Machine-learning estimates for known or invented materials (not calculations)

According to ML-HSE06 + SOC, the interface of Al$_{x}$Ga$_{1-x}$As (x = 0.1875) with Al$_{0.6875}$Ga$_{0.3125}$As$_{0.75}$Sb$_{0.25}$ on Al$_{0.125}$Ga$_{0.875}$P(001) (remark: this method failed a lab check) has a barrier height for electrons going from Al$_{0.1875}$Ga$_{0.8125}$As to Al$_{0.6875}$Ga$_{0.3125}$As$_{0.75}$Sb$_{0.25}$ of -0.4 eV.
According to ML-r²SCAN and r²SCAN+rVV10, CdZnS$_{2}$ (P3m1, trigonal) has an ε(0) of 9.
At the ML-r2SCAN level, Ca$_{3}$MoN$_{4}$(110) surface (Pmn2$_{1}$, orthorhombic) (from the bulk band edges) shows a VBM depth below vacuum of 3.1 eV.
At the ML-r²SCAN with HSE06 band edges level, P$_{\mathrm{Se}}$ in BiIrSe (P2$_{1}$3, cubic) (remark: further charges may be stable) shows a (0/-1) thermodynamic transition level above the valence band edge of 0.0 eV.
At the ML-r2SCAN level, the Li_Al–Al_Li double antisite in Li$_{3}$Al$_{8}$Tl$_{4}$Pd (Fm$\bar{3}$m, cubic) (charge: 0) shows an energy required to interchange two atoms on nearby lattice sites of 0.1 eV.
According to ML-r²SCAN and r²SCAN+rVV10, Cd$_{2}$TeSe (Pna2$_{1}$, orthorhombic) has an ε(0) of 10.
According to ML-r²SCAN+rVV10, Rb$_{2}$CaNpTe$_{4}$ (C2/c, monoclinic) has a m$_{h}$ of 1.8 m_e.
According to ML-r²SCAN+rVV10, the interface between CuZn (110) and CuAl2-type Ta$_{2}$Si (112) (remark: this method failed a lab check) has a reversible work per unit area to separate the interface into two free surfaces of 3.3 J/m².
According to ML-r2SCAN, AlY on an a-SiO$_{2}$ substrate (remark: a learned potential made the glass; this method failed a lab check) has an EWF of 3.3 eV.
At the ML-r2SCAN level, Rb₂PaTaO₆ (P4mm, No. 99) shows an electron band mass of 17 m_e.
At the ML-HSE06 level, S$_{16}$H$_{28}$Cl$_{6}$MnN$_{4}$ (P$\bar{1}$, triclinic) shows a predicted band gap E$_{g}$ of 2.7 eV.
At the ML-r²SCAN+rVV10 with HSE06 band edges level, orthorhombic CuSbS$_{2}$ (001)/cubic BaZrO$_{3}$ (100) shows a barrier height for holes going from CuSbS$_{2}$ to BaZrO$_{3}$ of 1.1 eV.
According to ML-r2SCAN, Ta$_{2}$La$_{9}$Bi (P4/mmm, tetragonal) has a ΔE$_{f}$ of -0.1 eV atom⁻¹.
At the ML-r²SCAN+rVV10 level, the interface between Re (0001) and rock salt-type ZrN (001) (remark: this method failed a lab check) shows a reversible work per unit area to separate the interface into two free surfaces of 3.2 J/m².
According to ML-r²SCAN+rVV10, cubic ZnSe (110) on hexagonal Zr$_{3}$Al$_{3}$C$_{5}$ (0001) (remark: this method failed a lab check) has a work per unit area to separate the interface into two free surfaces of 1.5 J/m².
According to ML-r²SCAN+rVV10, La$_{4}$SbPTe$_{2}$ (P2/m, monoclinic) has a plasma frequency of 3.2 eV.
According to ML-HSE06, YbF$_{3}$ (P3$_{2}$21, trigonal) has a predicted band gap E$_{g}$ of 6.4 eV.
According to an ML model of a dielectric-dependent hybrid + SOC, the interface of Ba$_{x}$Pb$_{1-x}$TiO$_{3}$ (x = 0.5) with NaSbO$_{3}$ on Ba$_{0.5}$Pb$_{0.5}$GeO$_{3}$(001) (remark: this method failed a lab check) has a barrier height for holes going from Ba$_{0.5}$Pb$_{0.5}$TiO$_{3}$ to NaSbO$_{3}$ of 1.9 eV.
At the ML-r2SCAN level, Ca2PaN3 (C2/m) shows a G of 80 GPa.
At the ML-r2SCAN level, BaGa2O3S (Imm2) (remark: without LO-TO splitting) shows a maximum zone-center phonon frequency (no LO-TO splitting) of 778 1/cm.
According to ML-r²SCAN and PBEsol+U, Na2GeSnSe4 (I-42m) has an ε$_{inf}$ of 9.
At the ML-r²SCAN with HSE06 band edges level, V$_{\mathrm{Al}}$ in Sr$_{3}$Al$_{4}$O$_{9}$ (P$\bar{1}$, triclinic) (remark: further charges may be stable) shows a (+1/0) thermodynamic transition level above the valence band edge of 1.2 eV.
According to ML-r2SCAN, ZnAlPS (R3m) has a G of 44 GPa.
According to ML-r2SCAN, Ga2NiP2 (R-3m) has an electrical resistivity at 300 K of 26 uOhm cm.
According to ML-r2SCAN, Y$_{3}$MgGa$_{4}$Co$_{7}$Cu$_{5}$ (P2/m, monoclinic) has a predicted band gap E$_{g}$ of 0.0 eV.
At the ML-r²SCAN+rVV10 with HSE06 band edges level, the interface between Pb (001) and fluorite-type ThO$_{2}$ (111) shows an n-type Schottky barrier height of 2.6 eV.
At the ML-r²SCAN with HSE06's shift level, glassy Si$_{0.71}$Nb$_{0.22}$Y$_{0.07}$O$_{1.04}$N$_{0.69}$ (remark: a learned potential made the glass; this method failed a lab check) shows a predicted optical band gap E$_{g}$ from the Tauc plot of 3.5 eV.
According to ML-r²SCAN with HSE06 band edges, Ce$_{\mathrm{Ba}}$ in BaCa$_{2}$Ce$_{3}$Si$_{9}$O$_{27}$ (P2$_{1}$/c, monoclinic) (at the chemical potential limit most favorable to the defect) (remark: further charges may be stable) has a defect formation energy E^f for a mid-gap Fermi level of -0.1 eV.
According to ML-DD-RSH-CAM, P on In's site in InP (F-43m) (remark: further charges may be stable) has a (0/-1) thermodynamic transition level above the valence band edge of 1.7 eV.
According to ML-r²SCAN+rVV10, glassy Al$_{0.7}$La$_{0.3}$O$_{1.13}$N$_{0.25}$ (remark: a learned potential made the glass) has a formation energy E$_{f}$ of -3.0 eV atom⁻¹.
According to ML-BEEF-vdW, on RPBE's structures, BaYMg$_{17}$(10$\bar{1}$1) surface (R3m, rhombohedral) has a ΔE_OH* (BEEF-vdW) of -1.9 eV.
According to ML-r²SCAN+rVV10 with HSE06 band edges, trigonal SnS$_{2}$ (0001)/orthorhombic BiGaO$_{3}$ (001) has a barrier height for holes going from SnS$_{2}$ to BiGaO$_{3}$ of -0.3 eV.